Estimates, from a fitted model

We note that AuSbS [C2/c, No. 15] has an ML-estimated highest zone-center phonon frequency of 263 cm⁻¹.
We note that Al0.89Ga0.08B1.92 has an ML-estimated highest zone-center phonon frequency of 973 cm⁻¹.
We note that Si4Cu3I4O21 has an ML-estimated highest zone-center phonon frequency of 1082 cm⁻¹.
We note that Ca2Cu7As6O24 has an ML-estimated highest zone-center phonon frequency of 907 cm⁻¹.
We note that Ca3In2Te12Ge3 has an ML-estimated highest zone-center phonon frequency of 206 cm⁻¹.
We note that K12Cl2O13 has an ML-estimated highest zone-center phonon frequency of 714 cm⁻¹.
We note that Au(IO3)3 has an ML-estimated highest zone-center phonon frequency of 863 cm⁻¹.
We note that Ni7As4SO18 has an ML-estimated highest zone-center phonon frequency of 1062 cm⁻¹.